Estimates for ideal, clean interfaces

Formula	Method	Remark	Work of separation per unit area [J/m2]
cubic platinum(111)/orthorhombic magnesium germanium nitride (100) junction	ML-r²SCAN+rVV10	this method failed a lab check: work of separation	2.5
orthorhombic Ru$_{2}$Si(010)/orthorhombic Rb$_{2}$PtS$_{2}$(001) junction	ML-r²SCAN+rVV10	this method failed a lab check: work of separation	0.6
cubic NdHg(110)/cubic YbHg(110) junction	ML-r²SCAN+rVV10	-	2
Fm-3m YP(100) on P-4m2 Ga2AsP(100) [zincblende (110)]	ML-r²SCAN+rVV10	this method failed a lab check: work of separation	0.8
cubic aluminum(111)/rhombohedral alumina(11-23) junction	ML-r²SCAN+rVV10	this method failed a lab check: work of separation	1.5
hexagonal Nb$_{2}$AlC(10-10)/cubic ScAuSn(110) junction	ML-r²SCAN+rVV10	this method failed a lab check: work of separation	2.2
orthorhombic BaAg$_{2}$(011)/orthorhombic strontium carbonate (001) junction	ML-r²SCAN+rVV10	this method failed a lab check: work of separation	1
orthorhombic BaPd(010)/rhombohedral antimony telluride (0001) junction	ML-r²SCAN+rVV10	this method failed a lab check: work of separation	1.1
Fm-3m Co2FeGa(100) on Fm-3m TbN(100)	ML-r²SCAN+rVV10	this method failed a lab check: work of separation	2.7
Fm-3m PaN(111) on R-3m NaRhO2(10-14)	ML-r²SCAN+rVV10	this method failed a lab check: work of separation	5.7
Fd-3m MgAl2O4(100) on P4/nmm LaCuOS(001)	ML-r²SCAN+rVV10	-	1.8
cubic beryllium selenide (100)/tetragonal AlGaAs$_{2}$(001) [zincblende (100)] junction	ML-r²SCAN+rVV10	-	0.9
Im-3m Ta(100) on Fm-3m Xe(110)	ML-r²SCAN+rVV10	this method failed a lab check: work of separation	0.2
tetragonal CuMnAs(001)/monoclinic Ni$_{3}$Sn$_{4}$(100) junction	ML-r²SCAN+rVV10	-	2.9
R-3m RbSmSe2(10-11) on Fm-3m LaP(100)	ML-r²SCAN+rVV10	-	0.5
tetragonal tungsten monoboride (001)/orthorhombic FeAl$_{3}$Si$_{2}$(100) junction	ML-r²SCAN+rVV10	-	3
hexagonal SrIn$_{2}$P$_{2}$(10-10)/tetragonal lanthanum copper oxyselenide (100) junction	ML-r²SCAN+rVV10	-	0.6
hexagonal LaCu$_{2}$(0001)/cubic TmIn$_{3}$(111) junction	ML-r²SCAN+rVV10	-	2.2
hexagonal samarium(0001)/orthorhombic silicon triboride (110) junction	ML-r²SCAN+rVV10	this method failed a lab check: work of separation	3.3
cubic chromium(110)/orthorhombic OsAs$_{2}$(010) junction	ML-r²SCAN+rVV10	this method failed a lab check: work of separation	3.6
tetragonal pentamolybdenum trisilicide (110)/hexagonal titanium monoselenide (10-10) junction	ML-r²SCAN+rVV10	-	2.6
cubic niobium monoxide (100)/cubic cobalt(II) oxide (100) junction	ML-r²SCAN+rVV10	this method failed a lab check: work of separation	3.1
monoclinic molybdenum dioxide (100)/rhombohedral scandium chloride (0001) junction	ML-r²SCAN+rVV10	this method failed a lab check: work of separation	0.4
R-3m YOF(0001) on R-3m TlErS2(0001)	ML-r²SCAN+rVV10	-	0.2
hexagonal copper(II) sulfide (0001)/hexagonal tantalum disilicide (10-10) junction	ML-r²SCAN+rVV10	-	2.6
cubic Nb$_{3}$Pt(110)/orthorhombic strontium hydride (100) junction	ML-r²SCAN+rVV10	this method failed a lab check: work of separation	2.1
trigonal Co$_{2}$AlSi$_{2}$(11-20)/cubic Ti$_{3}$AlC(110) junction	ML-r²SCAN+rVV10	-	3.8
cubic cesium auride (110)/rhombohedral ZnPtF$_{6}$(12-32) junction	ML-r²SCAN+rVV10	-	1.1
tetragonal protactinium(101)/tetragonal titanium aluminide (001) junction	ML-r²SCAN+rVV10	-	3.6
orthorhombic YGe(111)/cubic calcium fluoride (111) junction	ML-r²SCAN+rVV10	this method failed a lab check: work of separation	0.7
hexagonal tantalum disilicide (10-10)/orthorhombic bismuth indate (010) junction	ML-r²SCAN+rVV10	this method failed a lab check: work of separation	2.7
cubic rubidium oxide (100)/trigonal gallium phosphate (10-12) junction	ML-r²SCAN+rVV10	-	1